Output of a DFT surrogate:

ML-r2SCAN+rVV10 predicts that the Al$_3$Sc(111)/AlN(11−20) interface (remark: this method failed a lab check) has a separation work of 1.88 J m-2. ML-r2SCAN+rVV10 predicts that the Ag(001)/MgB$_2$(10−11) interface (remark: this method failed a lab check) has a separation work of 2.04 J m-2. ML-r2SCAN+rVV10 gives the Rh(111)/Hf-terminated HfB$_2$(0001) interface (remark: this method failed a lab check) a separation work of 6.14 J m-2. ML-r2SCAN+rVV10 predicts that the CuZn(110)/corundum-type Al$_2$O$_3$(11−20) interface (remark: this method failed a lab check) has a separation work of 0.99 J m-2. ML-r2SCAN+rVV10 gives the TiAl(101)/MoSi$_2$(001) interface (remark: this method failed a lab check) a separation work of 3.67 J m-2. ML-r2SCAN+rVV10 predicts that the K(110)/VN(001) interface (remark: this method failed a lab check) has a separation work of 0.68 J m-2. ML-r2SCAN+rVV10 predicts that the NiAl(110)/Ta$_3$N$_5$(110) interface (remark: this method failed a lab check) has a separation work of 1.50 J m-2. ML-r2SCAN+rVV10 predicts that the Ag(111)/MgWO$_4$(−111) interface (remark: this method failed a lab check) has a separation work of 0.55 J m-2. ML-r2SCAN+rVV10 gives the Ir(111)/Si$_2$N$_2$O(110) interface (remark: this method failed a lab check) a separation work of 2.00 J m-2. ML-r2SCAN+rVV10 gives CuZn(110) on NaTaO3(010) (orthorhombic perovskite structure) (remark: this method failed a lab check) a separation work of 0.59 J m-2. ML-r2SCAN+rVV10 gives Mo(110) on LiF(001) (rock salt structure) (remark: this method failed a lab check) a separation work of 0.37 J m-2. ML-r2SCAN+rVV10 gives the K(110)/Mo$_2$C(110) interface (remark: this method failed a lab check) a separation work of 1.18 J m-2.